Estimates for ideal, clean interfaces

ML-estimated r²SCAN+rVV10 predicts that P63/mmc Lu(10-11) on Cmcm TiSi2(021) has a work of separation per unit area of 3.3 J m⁻².

ML-estimated r²SCAN+rVV10 gives NaCl-type PaN(111)/orthorhombic Ru5Si3(010) a work of separation per unit area of 4.9 J m⁻².

ML-estimated r²SCAN+rVV10 gives tetragonal TiAl(101)/rhombohedral BiI3(0001) (remark: this method failed a lab check: work of separation) a work of separation per unit area of 0.9 J m⁻².

ML-estimated r²SCAN+rVV10 predicts that rhombohedral Bi(0001)/trigonal AgScSe2(0001) (remark: this method failed a lab check: work of separation) has a work of separation per unit area of 0.7 J m⁻².

ML-estimated r²SCAN+rVV10 predicts that V(110) on MoC(10−10) (tungsten carbide structure) (remark: this method has passed no lab check, and failed one on pairs that react) has an interface separation energy of 6.8 J m⁻².

ML-estimated r²SCAN+rVV10 predicts that cubic VH2(111)/body-centered cubic Na(110) has a work of separation per unit area of 0.9 J m⁻².

ML-estimated r²SCAN+rVV10 gives trigonal MgO2H2(0001)/hexagonal MnTe(0001) a work of separation per unit area of 0.2 J m⁻².

ML-estimated r²SCAN+rVV10 gives tetragonal MoO2(100)/tetragonal ScPO4(110) (remark: this method failed a lab check: work of separation) a work of separation per unit area of 2.1 J m⁻².

ML-estimated r²SCAN+rVV10 predicts that rhombohedral SrNiF6(11-20)/B1 MgO(100) has a work of separation per unit area of 1 J m⁻².

ML-estimated r²SCAN+rVV10 gives rutile-type IrO2(101)/hexagonal ZrNi3(10-10) a work of separation per unit area of 4.2 J m⁻².

ML-estimated r²SCAN+rVV10 gives hexagonal Zr(0001)/tetragonal MoSi2(110) a work of separation per unit area of 4.1 J m⁻².

ML-estimated r²SCAN+rVV10 gives tetragonal Sr2TiO4(001)/cubic perovskite SrMnO3(100) a work of separation per unit area of 3 J m⁻².

ML-estimated r²SCAN+rVV10 gives tetragonal MoO2(001)/hexagonal LaZn5(11-21) a work of separation per unit area of 2 J m⁻².

ML-estimated r²SCAN+rVV10 gives P63/mmc Cd(10-11) on Pm-3m BaZrO3(100) (remark: this method failed a lab check: work of separation) a work of separation per unit area of 0.7 J m⁻².

ML-estimated r²SCAN+rVV10 predicts that face-centered cubic Au(110)/TiSi2(021) (Cmcm) has a work of separation per unit area of 2.6 J m⁻².

ML-estimated r²SCAN+rVV10 gives cubic SrPd2(100)/α-Al(100) a work of separation per unit area of 3.2 J m⁻².